* a-SiO$_2$/a-HfO$_2$ (oxide layer: 50% Ce + 50% V, 10.9×10¹⁴ cations/cm²): ML-r2SCAN (remark: a learned potential made the glass; this method failed a lab check; the HfO2 is largely crystalline) V$_{th}$ shift -0.439 V
* amorphous SiO$_2$/HfO$_2$ interface modified by an oxide layer of 75 at.% Al and 25 at.% Ag on a cation basis: ML-r2SCAN (remark: a learned potential made the glass; this method failed a lab check; the HfO2 is largely crystalline) V$_{th}$ shift -0.351 V
* amorphous SiO$_2$/HfO$_2$ interface modified by an oxide layer of 75 at.% Yb and 25 at.% Hg on a cation basis: ML-r2SCAN (remark: a learned potential made the glass; this method failed a lab check; the HfO2 is largely crystalline) V$_{th}$ shift -0.550 V
* amorphous SiO2/HfO2 with an oxide layer of 50% Be and 50% Mo: ML-r2SCAN (remark: a learned potential made the glass; this method failed a lab check; the HfO2 is largely crystalline) V$_{th}$ shift -0.020 V
* amorphous SiO2/HfO2 with an oxide layer of 75% Ba and 25% Sn: ML-r2SCAN (remark: a learned potential made the glass; this method failed a lab check; the HfO2 is largely crystalline) V$_{th}$ shift -1.099 V
* a-SiO$_2$/a-HfO$_2$ (Al oxide layer, 10.9×10¹⁴ cations cm⁻²): ML-r2SCAN (remark: a learned potential made the glass; this method failed a lab check; the HfO2 is largely crystalline) V$_{th}$ shift 0.200 V
* amorphous SiO$_2$/HfO$_2$ interface modified by an oxide layer of 50 at.% P and 50 at.% Yb on a cation basis: ML-r2SCAN (remark: a learned potential made the glass; this method failed a lab check; the HfO2 is largely crystalline) V$_{th}$ shift -0.230 V
* amorphous SiO2/HfO2 with an oxide layer of 75% V and 25% B: ML-r2SCAN (remark: a learned potential made the glass; this method failed a lab check; the HfO2 is largely crystalline) V$_{th}$ shift -0.206 V
* amorphous SiO2/HfO2 with an oxide layer of 50% V and 50% Ta: ML-r2SCAN (remark: a learned potential made the glass; this method failed a lab check; the HfO2 is largely crystalline) V$_{th}$ shift -0.289 V
* a-SiO$_2$/a-HfO$_2$ (Gd oxide layer, 10.9×10¹⁴ cations cm⁻²): ML-r2SCAN (remark: a learned potential made the glass; this method failed a lab check; the HfO2 is largely crystalline) V$_{th}$ shift -0.446 V
* amorphous SiO2/HfO2 with an oxide layer of 50% Cs and 50% Na: ML-r2SCAN (remark: a learned potential made the glass; this method failed a lab check; the HfO2 is largely crystalline) V$_{th}$ shift -2.055 V
* amorphous SiO$_2$/HfO$_2$ interface modified by an oxide layer of 50 at.% Ga and 50 at.% Nb on a cation basis: ML-r2SCAN (remark: a learned potential made the glass; this method failed a lab check; the HfO2 is largely crystalline) V$_{th}$ shift 0.001 V
* amorphous SiO$_2$/HfO$_2$ interface modified by an oxide layer of 50 at.% Ba and 50 at.% Sn on a cation basis: ML-r2SCAN (remark: a learned potential made the glass; this method failed a lab check; the HfO2 is largely crystalline) V$_{th}$ shift -0.796 V
* amorphous SiO2/HfO2 with an oxide layer of 75% Y and 25% In: ML-r2SCAN (remark: a learned potential made the glass; this method failed a lab check; the HfO2 is largely crystalline) V$_{th}$ shift -0.330 V
* amorphous SiO$_2$/HfO$_2$ interface modified by an oxide layer of 75 at.% Ba and 25 at.% Tb on a cation basis: ML-r2SCAN (remark: a learned potential made the glass; this method failed a lab check; the HfO2 is largely crystalline) V$_{th}$ shift -1.164 V
* amorphous SiO$_2$/HfO$_2$ interface modified by an oxide layer of 50 at.% Ba and 50 at.% U on a cation basis: ML-r2SCAN (remark: a learned potential made the glass; this method failed a lab check; the HfO2 is largely crystalline) V$_{th}$ shift -0.599 V
* amorphous SiO$_2$/HfO$_2$ interface modified by an oxide layer of 75 at.% La and 25 at.% Li on a cation basis: ML-r2SCAN (remark: a learned potential made the glass; this method failed a lab check; the HfO2 is largely crystalline) V$_{th}$ shift -0.745 V
* amorphous SiO$_2$/HfO$_2$ interface modified by an oxide layer of 50 at.% Nd and 50 at.% Sc on a cation basis: ML-r2SCAN (remark: a learned potential made the glass; this method failed a lab check; the HfO2 is largely crystalline) V$_{th}$ shift -0.381 V
* amorphous SiO$_2$/HfO$_2$ interface modified by an oxide layer of 75 at.% La and 25 at.% Te on a cation basis: ML-r2SCAN (remark: a learned potential made the glass; this method failed a lab check; the HfO2 is largely crystalline) V$_{th}$ shift -0.617 V
* amorphous SiO2/HfO2 with an oxide layer of 75% Tb and 25% Ti: ML-r2SCAN (remark: a learned potential made the glass; this method failed a lab check; the HfO2 is largely crystalline) V$_{th}$ shift -0.299 V
* a-SiO$_2$/a-HfO$_2$ (Ti oxide layer, 3.6×10¹⁴ cations cm⁻²): ML-r2SCAN (remark: a learned potential made the glass; this method failed a lab check; the HfO2 is largely crystalline) V$_{th}$ shift -0.090 V
* amorphous SiO$_2$/HfO$_2$ interface modified by an oxide layer of 75 at.% Tb and 25 at.% Be on a cation basis: ML-r2SCAN (remark: a learned potential made the glass; this method failed a lab check; the HfO2 is largely crystalline) V$_{th}$ shift -0.330 V
* amorphous SiO2/HfO2 with an oxide layer of 50% Ac and 50% Sm: ML-r2SCAN (remark: a learned potential made the glass; this method failed a lab check; the HfO2 is largely crystalline) V$_{th}$ shift -0.558 V
* amorphous SiO$_2$/HfO$_2$ interface modified by an oxide layer of 75 at.% Pa and 25 at.% Pt on a cation basis: ML-r2SCAN (remark: a learned potential made the glass; this method failed a lab check; the HfO2 is largely crystalline) V$_{th}$ shift -0.377 V